V₃Ni₈ (C2/m), (312̄)-oriented surface by ML-r²SCAN => work function φ 5.0 eV
PdCuSb (F4̄3m), (100)-oriented surface by ML-r²SCAN => work function φ 4.6 eV